Values estimated by a neural network for known or invented materials (not calculations)

ML-r²SCAN+U+rVV10 predicts that Mn3Ta2O8 in I41/a (300 K) has a lattice thermal conductivity (c) of 1.72 W/(m K).
ML-DFT-r2SCAN predicts that Ba2YCu5S6 in C2/m (at 300 K) has a lattice thermal conductivity (c) of 1.06 W/(m K).
ML-r²SCAN+rVV10 predicts that CsKCd2As2 in P-3m1 (at 300 K) has a lattice thermal conductivity (c) of 0.72 W/(m K).
ML-r²SCAN+rVV10 predicts that HgSrSe2 in P3m1 (at 300 K) has a lattice thermal conductivity (c) of 0.64 W/(m K).